Neural-network predictions for materials that may not exist (not calculations)

[ML-hybrid DFT (HSE06)] MgCoPtGa2 (I-4m2): estimated band gap = 0.00 eV